Estimates, from a fitted model

# ML-estimated melting point [K]; ML-estimated room-temperature thermal conductivity [W/m·K]; ML-estimated atomic volume [Å³]; ML-estimated formation enthalpy [eV/atom]; ML-estimated volume modulus [GPa]
DyBr$_{2}$ | 1096 1.4 30.5 -1.94 21.2
PTi$_{2}$S$_{4}$ | 1398 2.2 18.26 -1.25 75
Ru$_{4}$Fe (Pm$\bar{3}$m, no. 221) | 2075 50 13.37 0.05 279
AlAgSe$_{6}$P$_{2}$ | 930 1.5 23.5 -0.40 33.3
CsV | 764 3.5 42.8 0.22 10.6
Zn$_{41}$Rh$_{8}$ | 1053 29 14.39 -0.29 114
Cs$_{3}$Tc$_{3}$Ag$_{6}$Sb$_{2}$S$_{20}$ | 928 0.53 24.6 -0.51 27.4
SmGaAs$_{2}$ | 1496 4.9 22.0 -0.96 83